* monoclinic yttrium gallium selenide Y4Ga2Se9 (C2/m, no. 12): ML-HSE06 hybrid DFT estimated energy gap 2.17 eV
* HgCd2OSe2 (F222): ML-HSE06 with spin-orbit coupling where it matters, averaged at 300 K, over all directions average hole effective mass (HSE06) 0.79 m₀
* tetragonal barium strontium gallium selenide BaSrGa2Se5 (P-4, no. 81): ML-HSE06 hybrid DFT estimated energy gap 2.69 eV
* monoclinic scandium aluminum copper oxide Sc6Al2Cu2O13 (P21/c, no. 14): ML-r2SCAN meta-GGA modulus of rigidity 65 GPa
* monoclinic MgSb2O4 (C2/m, no. 12), (001) slab: ML-r2SCAN meta-GGA surface energy per unit area 0.13 J/m²
* monoclinic copper gold fluoride Cu2AuF6 (C2/c, no. 15), (001) slab: ML-r2SCAN+U surface energy per unit area 0.29 J/m²
* rhombohedral Y3Zn3Ga3As4Rh5 (R3m, no. 160): ML-r2SCAN meta-GGA estimated energy gap 0.00 eV
* BaTiO3/PbSnO3 heterojunction, (001) orientation, at the in-plane lattice constant of Sr0.5Ca0.5ZrO3: an ML model of a dielectric-dependent hybrid + spin-orbit coupling (remark: this method failed a lab check) CBO (second layer − the first layer) 0.20 eV
* monoclinic sodium thorium telluride Na2Th3Te6 (C2/m, no. 12): ML-DFT (PBEsol) electron-phonon resistivity at 300 K 169 μΩ cm
* orthorhombic magnesium cobalt boride MgCo2B2 (Fddd, no. 70), (001) slab: ML-DFT (PBEsol) surface energy per unit area 2.42 J/m²
* MgAl2O4(100)/ZrOS(100), coincidence cell 2: ML-r2SCAN+rVV10 (remark: this method failed a lab check) ideal work of separation (W_sep) 3.18 J/m²
* cubic In (Fm-3m, no. 225), dilute Fe dopant: ML-r2SCAN meta-GGA heat of solution with respect to the pure elemental solute 1.39 eV
* trigonal Er2SeS2 (P-3m1, no. 164), neutral vacant S site, S-rich: ML-r2SCAN meta-GGA defect formation enthalpy ΔH_f 4.70 eV
* silicon boron oxynitride glass (Si0.71B0.29O1.026N0.553): ML-r2SCAN meta-GGA (remark: a learned potential made the glass) static relative permittivity ε_r 4.83
* InGaAs (In fraction 0.375)/AlSb heterojunction, (001) orientation, at the in-plane lattice constant of InAs0.5P0.5: ML-HSE06 + spin-orbit coupling (remark: this method failed a lab check) CBO (second layer − the first layer) 1.07 eV
* BIrPt31S33 (Immm), (110) surface: ML-r2SCAN+rVV10 ionisation energy 5.61 eV
* GaRuSbO6 (C2): ML-r2SCAN meta-GGA effective hole mass 3.4 m₀
* tetragonal RhGeTe (I41/a, no. 88): ML-r2SCAN+rVV10 formation energy -0.45 eV per atom
* cubic cobalt tin boride Co20Sn3B6 (Fm-3m, no. 225), neutral vacant Co site, Co-rich: ML-r2SCAN meta-GGA defect formation enthalpy ΔH_f 0.66 eV
* orthorhombic Ca6Al3Ga12CuPd2 (Pnma, no. 62): ML-r2SCAN meta-GGA plasma frequency ω_p 2.76 eV
* rhombohedral indium titanium oxide In2Ti5O3 (R-3m, no. 166), (01-15) slab: ML-r2SCAN meta-GGA work function φ 3.66 eV
* monoclinic magnesium copper arsenide MgCu2As2 (C2/m, no. 12): ML-HSE06 hybrid DFT estimated energy gap 0.00 eV
* ThZrAg (Pnma), (100) surface: ML-DFT (PBEsol) work function φ 3.26 eV
* cubic barium manganese tin oxide Ba4MnSn3O12 (Im-3m, no. 229): ML-r2SCAN+U and HSE06 static k value 23.9
* Si0.69La0.25Ca0.06O1.81 glass: ML-r2SCAN+rVV10 (remark: a learned potential made the glass) formation energy per atom -3.22 eV per atom
* ScF3 (Pm-3m), F vacancy: ML-r2SCAN with HSE06 band edges (remark: further charges may be stable) E(0/-1) - E_VBM 8.16 eV
* KTa0.5Nb0.5O3/Ca0.5Pb0.5Zr0.5Hf0.5O3 heterojunction, (001) orientation, at the in-plane lattice constant of SrSn0.75Ti0.25O3: an ML model of a dielectric-dependent hybrid + spin-orbit coupling (remark: this method failed a lab check) VBO (first layer − the second layer) -1.00 eV
* In0.25Al0.625Ga0.125As/Si on GaAs0.375P0.625(001): ML-HSE06 + spin-orbit coupling (remark: this method failed a lab check) VBO (first layer − the second layer) 0.13 eV
* TiTeSe bilayer: ML-r2SCAN+rVV10 (remark: this method failed a lab check) work of adhesion (W_ad) 0.331 J/m²
* In0.44S0.36Sb0.12Ta0.08 glass: ML-r2SCAN meta-GGA (remark: a learned potential made the glass) static relative permittivity ε_r 27.2
* Te0.73S0.15Ge0.12 glass: ML-r2SCAN+D3 (remark: a learned potential made the glass) estimated E_gap (excl. tail states) 1.01 eV
* VAg on an amorphous ZrO2 substrate: ML-r2SCAN meta-GGA (remark: a learned potential made the glass) work of separation W_sep without relaxation 1.15 J/m²